Q: What does ML-DFT (r2SCAN) give for La3NiPt2Sn3 (P-62m, hexagonal)?
A: The bulk modulus B0 is 97 GPa.

Task: estimate the ML-r2SCAN+rVV10 with HSE06 band edges result for a Rb2HgO2 (001)/Mg2Ge (110) heterostructure.
Answer: Ev(Rb2HgO2) - Ev(Mg2Ge) -0.5 eV

Q: What does ML-r2SCAN on a learned potential's paths give for boron vacancy migration in LaTi6Nb2B15 (C2/m, monoclinic) (path: the easiest)?
A: The migration barrier is 2.1 eV.

Task: estimate the ML-DFT (PBEsol) result for a Hf5Te4(2 1 1) slab (I4/m, tetragonal).
Answer: vacuum work function 3.5 eV